Estimated by a model fitted to DFT

| Crystal | Symmetry | System | Theory | Remark | Result |
|---|---|---|---|---|---|
| zinc-blende ZnSe | F-43m | Cl on Se's site next to Ni on Zn's site | estimated HSE06 | shallow levels aren't counted | donor level (+/0) above Ev 1.31 eV |
| Si2N2O | Cmc21 | Cu on Si's site next to interstitial H | estimated HSE06 | - | binding energy for neutral defects (positive means attraction) 5.09 eV |
| Si | Fd-3m, cubic | Fe hopping between interstitial positions, diamond-cubic, +2 charge state | surrogate r2SCAN | - | migration barrier 0.81 eV |
| GeO2 | P42/mnm, tetragonal | Br hopping between interstitial positions, rutile, -1 charge state | ML-predicted r2SCAN | - | migration barrier 0.37 eV |
| alpha-GaN | - | Li incorporated on the Ga sublattice complexed with Sn incorporated on the Ga sublattice | surrogate HSE06 | shallow levels aren't counted | acceptor level (0/-) below Ec 2.41 eV |
| ordered Hf0.5Zr0.5O2 | Pc, monoclinic | Lu incorporated on the Hf sublattice complexed with Sb incorporated on the Zr sublattice, modeled as an ordered alloy | estimated HSE06 | - | binding energy for Lu_Hf′ + Sb_Zr′ → (Lu_Hf–Sb_Zr)′′ (positive means attraction) -0.02 eV |
| BAs | F-43m, cubic | Si hopping between interstitial positions, zinc-blende, +2 charge state | ML-predicted r2SCAN | - | migration barrier 1.58 eV |
| rhombohedral LaAlO3 | R-3c, rhombohedral | Mg incorporated on the Al sublattice complexed with Zr incorporated on the La sublattice | ML-HSE06 | - | binding energy for Mg_Al′ + Zr_La× → (Mg_Al–Zr_La)′ (positive means attraction) 0.23 eV |
| rocksalt MgO | - | Ge incorporated on the Mg sublattice complexed with the H interstitial | ML-predicted HSE06 | shallow levels aren't counted | transition level (3+/+) below Ec 3.27 eV |
| TiO2 | I41/amd, tetragonal | F–vacancy pair moving on the O sublattice, anatase, +1 charge state | estimated r2SCAN | - | migration barrier 2.22 eV |
| BeO | P63mc | P migration by the interstitial mechanism, wurtzite, charge -1 | estimated r2SCAN | - | migration barrier 1.52 eV |
| ZrO2 | P21/c | Ta migration by the interstitial mechanism, monoclinic, charge +3 | ML-predicted r2SCAN | - | migration barrier 2.44 eV |
| beta-Ga2O3 | - | Ba incorporated on the Ga sublattice complexed with Ca incorporated on the Ga sublattice | ML-HSE06 | - | binding energy for Fermi energy at mid-gap (positive means attraction) -0.17 eV |
| TaC | Fm-3m, cubic | vanadium–vacancy pair moving on the Ta sublattice, rock-salt | ML-r2SCAN | - | migration barrier 4.76 eV |
| 4H-SiC | - | Au incorporated on the C sublattice complexed with Be incorporated on the Si sublattice | ML-predicted HSE06 | - | binding energy for Au_C× + Be_Si′ → (Au_C–Be_Si)′ (positive means attraction) 2.62 eV |
| cubic GaAs | - | Cu interstitial complexed with the Li interstitial | surrogate HSE06 | - | binding energy for Cu_i• + Li_i• → (Cu_i–Li_i)•• (positive means attraction) -0.14 eV |
| tetragonal SrTiO3 | I4/mcm, tetragonal | Ba incorporated on the Ti sublattice complexed with Sc incorporated on the Sr sublattice | ML-HSE06 | - | binding energy for neutral defects (positive means attraction) 2.49 eV |
| zincblende CdTe | - | P incorporated on the Te sublattice complexed with Sr incorporated on the Cd sublattice | estimated HSE06 | - | binding energy for P_Te′ + Sr_Cd× → (P_Te–Sr_Cd)′ (positive means attraction) 0.3 eV |
| beta-Si3N4 | - | C incorporated on the Si sublattice complexed with Mg incorporated on the Si sublattice | surrogate HSE06 | - | binding energy for neutral defects (positive means attraction) 1.6 eV |
| Ge | Fd-3m, cubic | C hopping between interstitial positions, diamond-cubic, -2 charge state | estimated r2SCAN | - | migration barrier 0.67 eV |
| InGaZnO4 | P2/m, monoclinic | Ti incorporated on the Zn sublattice complexed with Y incorporated on the Ga sublattice, modeled as an ordered alloy | estimated HSE06 | - | binding energy for Fermi energy at the valence band edge (positive means attraction) 0.05 eV |
| w-AlN | - | Cl incorporated on the N sublattice complexed with Si incorporated on the Al sublattice | surrogate HSE06 | shallow levels aren't counted | acceptor level (0/-) above Ev 5.44 eV |
| zincblende InP | F-43m, cubic | Ti incorporated on the In sublattice complexed with Zr incorporated on the In sublattice | estimated HSE06 | - | binding energy for Fermi energy at mid-gap (positive means attraction) -0.27 eV |
| WSe2 | P63/mmc, hexagonal | Au hopping between interstitial positions, bulk 2H, +1 charge state | ML-predicted r2SCAN | - | migration barrier 0.86 eV |